# Approximate values from a learned model for real and hypothetical materials

With ML-DFT (r2SCAN), we obtain for Mg(TaO3)2 (Pa-3) a mh* of 3.3 mₑ.